Crystal	Space group	Theory	Remark	Result
InCoNi4O7	P63/mmc	ML-r2SCAN+U and PBEsol+U	-	ionic permittivity 5.5
Sr6Sb3As	P21/c	ML-r2SCAN+rVV10 and r2SCAN	-	IR intensity of the most intense mode 316 km/mol
La2Pa3NbGe2	P21/m, #11	ML-DFT (r2SCAN)	-	ε_2 at 1.25 eV excluding the intraband (Drude) term 36.4
CaFeO(PO4)	P3, #143	ML-hybrid DFT (HSE06)	-	electronic zero-frequency reflectivity R(0) 0.085
Mg2Au5Zn	Pbam, #55	ML-DFT (r2SCAN)	-	SOC-corrected cohesive energy 3.27 eV per atom
R-3m RbNdO2(0001) on Imma Zn2SnO4(010) [spinel (110)], fit 3	-	ML-r2SCAN+rVV10 with HSE06 band edges	4f levels left out	conduction band step from Zn2SnO4 to RbNdO2 3.53 eV
Zn9GaCu2Au4S2	C222	ML-DFT (r2SCAN)	-	spin polarization P at the Fermi energy 2 %
Sr2GeSe4	I-4	ML-DFT (r2SCAN)	-	r2SCAN gap without SOC 2.16 eV